Machine-learning estimates for known or invented materials (not simulated directly):

Co2Ti3V(AsO4)6 (space group No. 1)
functional: ML-r²SCAN+U
mean electron mass: 24.0 m_e

YCuMgSe3 (space group No. 2)
functional: ML-r²SCAN
mean electron mass: 0.57 m_e